# ML estimates for possibly hypothetical materials (not calculations)

Q: What does ML-r²SCAN give for orthorhombic Y2Pb2N4O11 [Cmcm]?
A: The r2SCAN high-frequency relative permittivity is 3.6.

Q: What does ML-r²SCAN give for cubic Ra2YbSbO6 [Fm-3m]?
A: The valence-band hole effective mass is 4 m0.

Task: estimate the ML-r2SCAN+rVV10 result for amorphous hafnium-tellurium-selenium (3 at.% Hf, 94 at.% Te and 3 at.% Se) (remark: a learned potential made the glass).
Answer: E-modulus 19 GPa

Task: estimate the ML-r2SCAN+rVV10 result for WP2O7 [C2].
Answer: estimated band gap 0.7 eV

Q: What does ML-r2SCAN+rVV10 with HSE06 band edges give for BaF2(111) on top of Sr2TiO4(001)?
A: The valence band lineup (film measured from the substrate) is -3.9 eV.

Task: estimate the ML-r2SCAN+rVV10 result for Mn2Ni5Ag5 [C2/m].
Answer: G 52 GPa

Task: estimate the ML-r²SCAN result for tetragonal Bi3PtAu2 [P4/mmm].
Answer: ħω_p 6.4 eV

Task: estimate the ML-r²SCAN result for amorphous Hf83Cu11Ta6 oxide (remark: a learned potential made the glass).
Answer: static k value 19

Task: estimate the ML-r²SCAN result for monoclinic Cr6GaZn [C2/m] (remark: without LO-TO splitting).
Answer: highest-frequency Γ mode without LO–TO splitting 291 cm⁻¹

Task: estimate the ML-r2SCAN+rVV10 result for amorphous tin-zirconium (78 at.% Sn and 22 at.% Zr) (remark: a learned potential made the glass).
Answer: energy of formation 0.0 eV atom⁻¹

Task: estimate the ML-r2SCAN+rVV10 result for amorphous Hf90P10 oxide (remark: a learned potential made the glass).
Answer: E-modulus 136 GPa

Q: What does ML-RPBE give for monoclinic Zr3Ru2Se8(11-1) surface [C2/m]?
A: The RPBE adsorption energy of H is 0.1 eV.

Task: estimate the ML-r²SCAN result for amorphous Sb63Ta37 oxide (remark: a learned potential made the glass).
Answer: estimated Eg including tail states 2.9 eV

Task: estimate the ML-r²SCAN result for tetragonal Ta7TlCd6O24 [P4/n].
Answer: valence-band hole effective mass 3 m0

Q: What does ML-r²SCAN give for tetragonal YAgSe2 [P-42_1m]?
A: The heat of formation is -1.4 eV atom⁻¹.

Task: estimate the ML-r2SCAN+D4 result for TaNbS3I2F2 [P63mc].
Answer: heat of formation -1.6 eV atom⁻¹